ML estimates for real and hypothetical materials:

CdS (0001) covered by ScGa by ML-DFT-r2SCAN → γ_int -1.68 J m⁻²
Ga2AsP (110) covered by TaRu by ML-DFT-r2SCAN → γ_int 0.55 J m⁻²
AlGaSb2 (110) covered by IrSn by ML-DFT-r2SCAN → γ_int 0.38 J m⁻²
Pt7Cu on GaSb(110) by ML-DFT-r2SCAN → γ_int -0.69 J m⁻²
GaAs (100) covered by V3B2 by ML-DFT-r2SCAN → γ_int 1.50 J m⁻²
Pt5Ga3 on InAlP2(110) by ML-DFT-r2SCAN → γ_int 0.35 J m⁻²
BeAu on ZnS(001) by ML-DFT-r2SCAN → γ_int 0.43 J m⁻²
CdS (10-10) covered by Pd3B by ML-DFT-r2SCAN → γ_int 0.82 J m⁻²
CdZnTe2 (001) covered by Pd3Pb by ML-DFT-r2SCAN → γ_int 0.50 J m⁻²
Si (100) covered by Y5Sn3 by ML-DFT-r2SCAN → γ_int 0.24 J m⁻²
InGaP2 (110) covered by FeB4 by ML-DFT-r2SCAN → γ_int 1.66 J m⁻²
SiGe (100) covered by Yb3Si5 by ML-DFT-r2SCAN → γ_int 0.80 J m⁻²